{"compound": "Ba3Ca3Hg3P8", "space_group": "P-1", "method": "ML-r²SCAN", "shear elastic modulus [GPa]": 28}
{"compound": "amorphous Pr₀.₆Mg₀.₄O₀.₉₅N₀.₂₄ on GaN", "method": "ML-r2SCAN with hybrid band edges", "remark": "a learned potential made the glass; this method failed a lab check; 4f levels left out", "conduction-edge offset (Pr₀.₆Mg₀.₄O₀.₉₅N₀.₂₄ relative to GaN) [eV]": 0.8}
{"compound": "BeCo₉Si₂₁Ni₁₄B₂₃", "space_group": "P6₃/mcm", "method": "ML-r²SCAN", "shear elastic modulus [GPa]": 114}
{"compound": "LuRuO4", "space_group": "Pc", "system": "(010) surface", "method": "ML-r²SCAN", "ionisation energy [eV]": 5.9}
{"compound": "MgMnHfSe₄", "space_group": "Imma", "system": "Mn vacancy, at the allowed chemical potentials that minimize its formation energy", "method": "ML-r2SCAN+rVV10 with HSE06 band edges", "remark": "further charges may be stable", "formation energy for EF in the middle of the band gap [eV]": 0.8}
{"compound": "amorphous In20S80", "method": "ML-r2SCAN with HSE06's shift", "remark": "a learned potential made the glass; this method failed a lab check", "estimated Eg (Tauc) [eV]": 1.9}
{"compound": "sulfur in aluminum at 550 K", "method": "ML-r²SCAN", "ΔG_seg at grain boundaries [eV]": -1.1}
{"compound": "Ag₂SnIrO₅", "space_group": "P2₁", "method": "ML-r²SCAN", "formation energy per atom [eV per atom]": -0.9}
{"compound": "K(110)/Sn-terminated SrSnO₃(010) interface", "method": "ML-r2SCAN+rVV10 with HSE06 band edges", "n-type Schottky barrier [eV]": -0.2}
{"compound": "S₆₄Se₂₁Na₁₅ glass", "method": "ML-r²SCAN", "remark": "a learned potential made the glass", "dielectric constant κ (static)": 6.8}
{"compound": "Se₄₉Sb₄₀S₁₁ glass", "method": "an ML model of a learned potential", "dens. [g/cc]": 5.0}
{"compound": "body-centered cubic vanadium", "system": "dilute Ge impurity", "method": "ML-r²SCAN", "solution enthalpy referenced to the pure solute element [eV]": -1.3}
{"compound": "Nd2NiIr3", "space_group": "R-3m", "system": "(0001) surface", "method": "ML-RPBE", "DFT-RPBE CO adsorption energy [eV]": -2.8}
{"compound": "NaZr₇Fe₂B₉", "space_group": "P3̄", "method": "ML-r²SCAN", "B0 [GPa]": 127}
{"compound": "Na4Pd2O", "space_group": "I4/mmm", "method": "ML-r²SCAN", "shear elastic modulus [GPa]": 24}
{"compound": "ZrNi3 on 4H-SiC(0001)", "method": "ML-r2SCAN with HSE06 band edges", "remark": "this method failed a lab check", "n-type Schottky barrier [eV]": 1.5}
{"compound": "palladium tetrafluoride", "space_group": "Fdd2", "system": "S dopant on a F site", "method": "ML-HSE06", "remark": "further charges may be stable", "charge-state transition level (+1/0) referenced to the VBM [eV]": 1.3}
{"compound": "ordered Mg₀.₁₂₅Zn₀.₈₇₅O", "space_group": "Cm", "system": "H interstitial defect", "method": "ML-r2SCAN with HSE06 band edges", "remark": "further charges may be stable", "charge-state transition level (+1/0) referenced to the VBM [eV]": 2.8}
{"compound": "B₂O₃-Y₂O₃-SiO₂ glass (molar ratio 48.3:18.3:33.3)", "method": "ML-r2SCAN+rVV10", "remark": "a learned potential made the glass", "modulus of elasticity in tension [GPa]": 64}
{"compound": "Y₄AuCSb", "space_group": "Cmcm", "method": "ML-r²SCAN", "estimated energy gap [eV]": 0.0}
{"compound": "La₃Ni₆Al₂", "space_group": "Im3̄m", "method": "ML-r²SCAN", "B0 [GPa]": 86}
{"compound": "SrSc₂TiO₆", "space_group": "R3", "system": "N dopant on an O site", "method": "ML-r2SCAN with HSE06 band edges", "remark": "further charges may be stable", "charge-state transition level (0/-1) referenced to the VBM [eV]": 1.9}
{"compound": "orthorhombic MoO₃(100)/tetragonal SrO₂(001)", "method": "ML-r2SCAN+rVV10 with HSE06 band edges", "band offset VBM(MoO₃) − VBM(SrO₂) [eV]": -1.8}
{"compound": "LaAl₃C₃", "space_group": "P6₃mc", "method": "ML-r²SCAN", "remark": "without LO-TO splitting", "highest phonon wavenumber at q = 0 (without LO–TO splitting) [cm⁻¹]": 771}
{"compound": "amorphous Ti₀.₉Lu₀.₁O₁.₉₅ on 1L MoTe₂", "method": "ML-r2SCAN with hybrid band edges", "remark": "a learned potential made the glass; this method failed a lab check", "conduction-edge offset (Ti₀.₉Lu₀.₁O₁.₉₅ relative to MoTe₂) [eV]": 0.0}
{"compound": "LiScUSe₄", "space_group": "Imma", "method": "ML-r2SCAN+rVV10", "valence-band hole effective mass [m_e]": 2.7}
{"compound": "orthorhombic TiSi(110)/cubic Ta₃Al₂C(100)", "method": "ML-r2SCAN+rVV10", "remark": "this method failed a lab check", "work of separation [J m-2]": 3.6}
{"compound": "Sr₂CeIrO₅", "space_group": "Pnma", "method": "ML-r2SCAN+U", "B0 [GPa]": 119}
{"compound": "1L phosphorene in contact with Co(0001)", "method": "ML-r2SCAN+rVV10", "work per unit area to rigidly separate the interface [J m-2]": 3.3}
{"compound": "ZrN on InAlAs2(001)", "method": "ML-r²SCAN", "interfacial energy [J m-2]": 1.3}
{"compound": "tetragonal Cs₂HgO₂(001)/cubic BaSnO₃(110), coincidence cell 2", "method": "ML-r2SCAN+rVV10", "remark": "this method failed a lab check", "work of separation [J m-2]": 0.3}
{"compound": "BiMg2OsO6", "space_group": "Cmcm", "method": "ML-HSE06", "estimated energy gap [eV]": 2.0}